Values estimated by a neural network for known or invented materials (not simulated directly)

[ML-r2SCAN on a learned potential's paths] YPdAs3 in I4mm, As migration by the vacancy mechanism, path: the easiest: migration barrier = 0.39 eV
[ML-r2SCAN on a learned potential's paths] Cu3Si in No. 63, migration of the copper vacancy, path: the easiest: migration barrier = 0.60 eV
[ML-r2SCAN on a learned potential's paths] CaTiO3 in No. 221, Ca_i migration, ion charge: 2, path: the easiest: migration barrier = 0.84 eV
[ML-HSE06 on a learned potential's paths] As2TeS2 in No. 19, migration of the sulfur vacancy, ion charge: -2, path: the easiest: migration barrier = 0.70 eV
[ML-r2SCAN on a learned potential's paths] Pt in P63/mmc, Pt migration by the interstitial mechanism, path: the easiest: migration barrier = 0.71 eV
[ML-r2SCAN+rVV10 on a learned potential's paths] ScAs2S2 in No. 166, migration of the sulfur vacancy, ion charge: -2, path: the easiest: migration barrier = 1.14 eV
[ML-HSE06 on a learned potential's paths] Rb2Y2US6 in No. 12, migration of the uranium vacancy, ion charge: 2, path: the easiest: migration barrier = 2.02 eV
[ML-r2SCAN on a learned potential's paths] O7Fe6 in No. 166, migration of the iron vacancy, path: the easiest: migration barrier = 0.99 eV
[ML-r2SCAN on a learned potential's paths] DyS in Fm-3m, S migration by the interstitial mechanism, path: the easiest: migration barrier = 0.54 eV
[ML-r2SCAN on a learned potential's paths] Ti4Ga3Si in No. 11, migration of the gallium vacancy, path: the easiest: migration barrier = 0.67 eV
[ML-HSE06 on a learned potential's paths] Ba4P2S in No. 122, Ba_i migration, ion charge: 2, path: the easiest: migration barrier = 0.37 eV
[ML-r2SCAN on a learned potential's paths] Cr2NiB2 in No. 127, B_i migration, path: the easiest: migration barrier = 1.22 eV
[ML-HSE06 on a learned potential's paths] Sr5Sn2As6 in Pbam, Sr migration by the interstitial mechanism, charge: 2, path: the easiest: migration barrier = 0.80 eV
[ML-r2SCAN+rVV10 on a learned potential's paths] Ce2BiPd in No. 8, Ce_i migration, path: the easiest: migration barrier = 0.74 eV
[ML-r2SCAN on a learned potential's paths] GeC in No. 71, C_i migration, path: the easiest: migration barrier = 0.95 eV
[ML-HSE06 on a learned potential's paths] Mg5ZrTe6Se in No. 13, migration of the tellurium vacancy, ion charge: -2, path: the easiest: migration barrier = 1.30 eV